None of the values below was calculated or measured; each is a machine-learned estimate of what the named method would yield. Some random noise has been added.

For the interfacial work of separation for Cu(001) deposited over B impurities at 4.5e14 cm⁻² on ZrO2(-111) (baddeleyite structure) (remark: not checked against measurements), the estimated DFT (r2SCAN) value is about 0.9 J/m^2.
With estimated DFT (r2SCAN), the minimum segregation energy (interface minus semiconductor interior, at the most favourable site) for interstitial F at the interface of LaNi3 (relaxed from COD 1539220) on Si(111) (remark: an idealized interface) is -2.5 eV.
If estimated hybrid DFT (HSE06) is used for the Hf_Zr-Vac_Zr complex in zircon (ZrSiO4), the resulting binding energy (positive if they attract) (between neutral defects) is 0.0 eV.
System: an interface holding 2.3e14 H atoms per square centimetre between Cd(0001) and LaOBr(001) (matlockite type) (remark: this method failed a lab check: a work of adhesion's change between two substrates); functional: estimated r2SCAN+rVV10; relaxed separation work: 0.42 J/m^2.
The predicted binding energy E_b (positive means attraction) for neutral pair from neutral constituents for the Ti–vacancy complex (Ti(Hf)–v(Hf)) in HfO2 (#29), using estimated hybrid DFT (HSE06), is about 0.22 eV.
Checked the estimated hybrid DFT (HSE06) interstitial binding energy (relative to the existing neutral cluster and a distant neutral interstitial, positive if bound) for interstitial Cr attached to a dopant-vacancy complex of composition Si4V in diamond-cubic Ge (Fd-3m) and got about 3.8 eV.
The pair binding energy for neutral defects (isolated defects minus complex) that estimated hybrid DFT (HSE06) assigns to the ruthenium–gold complex (Ru_La–Au_i) in hexagonal lanthanum oxide is 2.68 eV.
The estimated hybrid DFT (HSE06) pair binding energy for neutral pair from neutral constituents (positive = bound) for a vacancy of O next to interstitial Nb in rutile SnO2 (P42/mnm) is 1.1 eV.
The estimated DFT (r2SCAN) number for the relaxed work of separation of TaSi2(11-21) (C40 type) covered first with 6.1 atoms of F per square nanometre and then with Pb(001) (remark: not checked against measurements) is 0.39 J/m^2.
Q: What is the estimated DFT (r2SCAN) work of separation (relaxed separated slabs minus the joined interface, per unit area, with the impurity on its preferred side) for the RuAl(110)/VC(110) (rock salt type) stack with 0.17 ML of Cl between the layers (remark: not checked against measurements)? A: 1.6 J/m^2.
Modelling Mo(110) on TiN(110) (rock salt type) with 7.3e14 atoms/cm² of B trapped beneath the film (remark: not checked against measurements) with estimated DFT (r2SCAN), one finds that the work of separation (relaxed separated slabs minus the joined interface, per unit area, with the impurity on its preferred side) is 3.6 J/m^2.
With estimated DFT (r2SCAN), the interface segregation energy for interstitial Mo at the PdAs2/Si(001) interface (remark: an idealized interface) is about -1.8 eV.
The estimated hybrid DFT (HSE06) number for the binding energy (neutral pair from neutral constituents, positive if bound) of the Mn–Ni complex (Mn(i)–Ni(Ge)) in Ge is about 2.1 eV.
The binding energy (positive if they attract) (between neutral defects) obtained with estimated hybrid DFT (HSE06) for the Mn_i–N_O center in ordered Hf0.5Zr0.5O2 (#7, atomically ordered alloy) is 4.0 eV.
